Machine-learning estimates, not calculations

At the estimated DFT-HSE06 level, B on Hf's site next to Hf on Zr's site in HfZrO4 (Pc) (an ordered alloy) shows a binding energy (positive if they attract) (B_Hf(-1) + Hf_Zr(0) → B_Hf–Hf_Zr(-1)) of 0.25 eV. At the surrogate DFT-HSE06 level, the Coᵢ–Al_{Hf} complex in monoclinic hafnium oxide (P2₁/c) shows a binding energy (positive if they attract) (between neutral defects) of 4.19 eV. According to estimated DFT-HSE06, the Na_{Ca}–Mo_{Ca} complex in fluorite calcium fluoride has a binding energy (positive if they attract) (between neutral defects) of 5.46 eV. According to ML-DFT-HSE06, the Va_{B}–Na_{B} complex in h-boron nitride has a binding energy (positive if they attract) (Na_B(0) + v_B(-1) → Na_B–v_B(-1)) of 4.29 eV. According to estimated DFT-HSE06, the Crᵢ–Al_{Ga} complex in ZB gallium arsenide has a binding energy (positive if they attract) (Al_Ga(0) + Cr_i(+2) → Al_Ga–Cr_i(+2)) of 0.06 eV. At the ML-DFT-HSE06 level, the Na_{Ti}–As_{O} complex in rutile titanium dioxide shows a binding energy (positive if they attract) (As_O(+7) + Na_Ti(-3) → As_O–Na_Ti(+4)) of 2.02 eV. According to surrogate DFT-HSE06, the Va_{P}–Mn_{In} complex in zinc-blende indium phosphide has a binding energy (positive if they attract) (Mn_In(-1) + v_P(0) → Mn_In–v_P(-1)) of 0.81 eV. At the ML-estimated DFT-HSE06 level, Al on Sc's site next to a vacancy of O in cubic Sc2O3 (Ia-3) shows a binding energy (positive if they attract) (Al_Sc(0) + v_O(+2) → Al_Sc–v_O(+2)) of 0.66 eV. According to ML-estimated DFT-HSE06, the Clᵢ–Al_{Si} complex in 4H-silicon carbide has a binding energy (positive if they attract) (Fermi level at mid-gap) of 0.98 eV. According to estimated DFT-HSE06, the Niᵢ–Mnᵢ complex in rock-salt magnesium oxide has a binding energy (positive if they attract) (Mn_i(+3) + Ni_i(+2) → Mn_i–Ni_i(+5)) of -1.88 eV. According to surrogate DFT-HSE06, the Y_{Ga}–Fe_{Ga} complex in wurtzite gallium nitride (P6₃mc) has a binding energy (positive if they attract) (Fermi level at the valence band's top) of 0.13 eV. According to ML-DFT-HSE06, the S_{O}–Al_{Y} complex in cubic yttrium oxide has a binding energy (positive if they attract) (between neutral defects) of 1.15 eV.